Predictions of a model fitted to DFT for real and hypothetical materials:

ML-r2SCAN+rVV10 predicts that the (210) Sc<sub>3</sub>Nb<sub>4</sub>Ge<sub>6</sub> surface (Pbcm) has a work function of 4.11 eV.
ML-r2SCAN gives oxygen in ruthenium at 800 K a free energy of segregation to grain boundaries of -1.42 eV.
ML-r2SCAN with hybrid band edges gives a-Al<sub>0.6</sub>B<sub>0.4</sub>O<sub>1.5</sub> on top of SiGe (remark: a learned potential made the glass; this method failed a lab check) an electron barrier of 2.79 eV.
an ML model of a learned potential predicts that non-crystalline Si<sub>0.85</sub>Al<sub>0.1</sub>Ti<sub>0.05</sub>O<sub>1.19</sub>N<sub>0.51</sub> has a density of 2.58 g/cm³.